formula; symmetry; theory; direction-averaged coefficient of linear thermal expansion (CLTE) at 300 K [ppm/K]
Zr₅P₄; #193; ML-r2SCAN meta-GGA; 9.0